A fitted model's guesses for materials that may not exist (not calculations)

[ML-r²SCAN+rVV10 with HSE06 band edges] KMgF3 (110) (cubic perovskite structure) covered by Bi (0001): electron barrier = 3.6 eV
[ML-r²SCAN with HSE06 band edges] HfGe2 on AlGaN2(10-10) (remark: this method failed a lab check): electron barrier = 1.4 eV
[ML-DFT (r2SCAN)] Zr8Fe2Zn in I-4m2: plasma frequency = 1.9 eV
[ML-r²SCANh] monoclinic Ba1 O5 Ti2 in P21/c: formation energy = -3.4 eV/atom
[ML-r²SCAN+rVV10] cubic S1 Zn1 in Fm-3m, (110) slab: surface energy = 0.6 J/m2
[ML-r²SCAN+rVV10] tetragonal Be1 Ge2 Hg1 P4 in I-4, (100) slab: surface energy = 0.9 J/m2
[ML-r²SCAN+rVV10] orthorhombic S2 Se11 Tl6 in P212121: shear modulus = 9 GPa
[ML-DFT (r2SCAN)] Hf3SnO8 in I-42m: static dielectric constant = 57